Estimates, from a fitted model

Quick answer: Hg3PBrO4 has a room-temperature ML-estimated band gap of 3.42 eV.
Quick answer: Ca2MgMoO6 has a room-temperature ML-estimated band gap of 2.80 eV.
Quick answer: monoclinic CdHg2Cl6 (C2/m) has a room-temperature ML-estimated band gap of 3.95 eV.
Quick answer: Cd0.9Zn0.1Te0.97Se0.03 has a room-temperature ML-estimated band gap of 1.63 eV.
Quick answer: BaHgSnSe4 has a room-temperature ML-estimated band gap of 2.38 eV.
Quick answer: V4NiTe3ClO14 has a room-temperature ML-estimated band gap of 2.12 eV.
Quick answer: ScB3H3Br3N4 has a room-temperature ML-estimated band gap of 3.36 eV.
Quick answer: Ca0.99Ba0.01O has a room-temperature ML-estimated band gap of 6.92 eV.
Quick answer: KBaDyTe3 has a room-temperature ML-estimated band gap of 2.28 eV.
Quick answer: P21 Tl0.95Cs0.05SbSe2 has a room-temperature ML-estimated band gap of 0.33 eV.
Quick answer: S2Cl2O13 has a room-temperature ML-estimated band gap of 4.62 eV.
Quick answer: Ba2Sr2VGa9O20 has a room-temperature ML-estimated band gap of 4.21 eV.
Quick answer: Sn2.7Cu0.3PO5F has a room-temperature ML-estimated band gap of 2.67 eV.
Quick answer: MgIn2Te4 has a room-temperature ML-estimated band gap of 1.73 eV.
Quick answer: SBr0.8Cl0.2 has a room-temperature ML-estimated band gap of 2.65 eV.
Quick answer: CsTm2GaTe2S3 has a room-temperature ML-estimated band gap of 3.15 eV.